# Properties predicted by machine learning

| Compound | Functional | Contact potential [eV] |
|---|---|---|
| I4/m Ta4N5 (001)/Fm-3m Co2MnSi (110) junction | ML-r²SCAN+rVV10 | -1.90 |
| Pm-3m FeRh(100) on Fm-3m YP(100) | ML-r²SCAN+rVV10 | 0.20 |
| P-6m2 WN (10-10)/Im-3m V (100) junction | ML-r²SCAN+rVV10 | 1.28 |
| Cmcm ZrSi2 (010)/P6/mmm TaB2 (10-11) junction | ML-r²SCAN+rVV10 | -0.36 |
| Fm-3m HfN (100)/R-3m PtCoO2 (0001) junction | ML-r²SCAN+rVV10 | -3.04 |
| I4/m Zr5Te4 (110)/P4/mmm BaNb7O9 (001) junction | ML-r²SCAN+rVV10 | 0.48 |
| Cmcm LaRh(010) on Im-3m W(110) | ML-r²SCAN+rVV10 | -2.20 |
| I41/amd WB(001) on I4/mmm NbPd3(101) | ML-r²SCAN+rVV10 | 0.21 |
| Fm-3m Ag(100) on Pnma Pt3Ge2(100), fit 2 | ML-r²SCAN+rVV10 | -0.77 |
| Pnma PdSi(011) on P21/m Pt6Si5(001) | ML-r²SCAN+rVV10 | -0.30 |
| P6/mmm NbB2 (0001)/P63/mmc PdTe (10-10) junction | ML-r²SCAN+rVV10 | -0.21 |
| I4/mmm Pt2Si (101)/Pm-3m TiTc (111) junction | ML-r²SCAN+rVV10 | 0.84 |
| Im-3m Na (100)/Im-3m Ta (110) junction | ML-r²SCAN+rVV10 | -2.29 |
| I4/mmm HfH2 (101)/Pbam Ru5Si3 (010) junction | ML-r²SCAN+rVV10 | -0.94 |
| Fm-3m Ir2P (100)/P4/mbm Nb3B2 (100) junction | ML-r²SCAN+rVV10 | 1.41 |
| P-62m Pd2Si(11-21) on Fm-3m TiC(100), fit 2 | ML-r²SCAN+rVV10 | 0.40 |
| Cmcm HfGe2 (021)/R-3m PdCoO2 (01-12) junction | ML-r²SCAN+rVV10 | -0.25 |
| Cmcm CrB(010) on P4/mmm MnPd(110) | ML-r²SCAN+rVV10 | 0.13 |
| I41/amd Sn(101) on Fd-3m LiGa(111) | ML-r²SCAN+rVV10 | 1.15 |
| Fm-3m CoSi2 (110)/R-3m PtCoO2 (0001) junction, fit 3 | ML-r²SCAN+rVV10 | -0.23 |
| Pm-3m LaSn3 (111)/P63/mmc La (0001) junction | ML-r²SCAN+rVV10 | 0.54 |
| Imma BaAg2 (121)/R-3m PdCoO2 (0001) junction, fit 3 | ML-r²SCAN+rVV10 | -2.71 |
| Pm-3m Pd3Sn (100)/P-6m2 NbN (10-10) junction | ML-r²SCAN+rVV10 | -0.76 |
| Fd-3m MgCu2 (100)/Fm-3m ErSb (100) junction | ML-r²SCAN+rVV10 | 0.21 |